A fitted model's guesses.

Formula & Symmetry & Method & Wavelength (dip in reflectance) [nm] \\
\hline
La$_{2}$ZrCuSb$_{2}$ & #187 & ML-r2SCAN meta-GGA & 533 \\